Machine-learning estimates, not calculations

With surrogate r2SCAN+rVV10, we obtain for Sn (100) grown on Gd3BiO3 (001) (remark: this method failed a lab check: work of separation) a work of separation of 0.87 J/m^2.
Calculations on tetragonal YSi2 (103) grown on TaP (001) with surrogate r2SCAN+rVV10 yield a work of separation of 3.75 J/m^2.
Calculations on Fe (100) grown on Re (0001) with surrogate r2SCAN+rVV10 yield a work of separation of 4.62 J/m^2.
Calculations on YGa2 (11-20) grown on ZnAl2S4 (111) with surrogate r2SCAN+rVV10 (remark: this method failed a lab check: work of separation) yield a work of separation of 1.51 J/m^2.
Calculations on Ir2Si (001) grown on hexagonal NbN (10-12) with surrogate r2SCAN+rVV10 yield a work of separation of 4.7 J/m^2.
With surrogate r2SCAN+rVV10, we obtain for ZnGa2Te4 (100) grown on ZnTe (100) a work of separation of 0.68 J/m^2.
With surrogate r2SCAN+rVV10, we obtain for HoTl (100) grown on AgAlTe2 (101) (remark: this method failed a lab check: work of separation) a work of separation of 1.91 J/m^2.
With surrogate r2SCAN+rVV10, we obtain for Pnma IrSi(011) on P-421m BaSe3(100) (remark: this method failed a lab check: work of separation) a work of separation of 1.16 J/m^2.
Calculations on Al (111) grown on CuRhO2 (10-11) with surrogate r2SCAN+rVV10 (remark: this method failed a lab check: work of separation) yield a work of separation of 3.07 J/m^2.
Calculations on CoGe2 (110) grown on CuAlSe2 (110) with surrogate r2SCAN+rVV10 (remark: this method failed a lab check: work of separation) yield a work of separation of 1.07 J/m^2.
Calculations on KPrO2 (10-14) grown on BaS (100) with surrogate r2SCAN+rVV10 yield a work of separation of 0.39 J/m^2.
Calculations on Sc2C (0001) grown on AlSb (111)A with surrogate r2SCAN+rVV10 (remark: this method failed a lab check: work of separation) yield a work of separation of 2.03 J/m^2.